Compound & Functional & Result \\
\hline
P42/mnm SnO2(101) on P21212 As2SO6(001) & ML-r2SCAN+rVV10 with HSE06 band edges & valence band offset Ev(SnO2) − Ev(As2SO6) -0.82 eV \\
CeO2(111) on a SrTiO3(110) substrate, fit 3 & ML-r2SCAN+rVV10 with HSE06 band edges & valence band offset Ev(CeO2) − Ev(SrTiO3) -0.10 eV \\